Machine-learning estimates, not calculations

orthorhombic TlAgTe (001) with an orthorhombic CsS (010) overlayer / ML-predicted r2SCAN+rVV10 / interface separation energy 0.6 J/m^2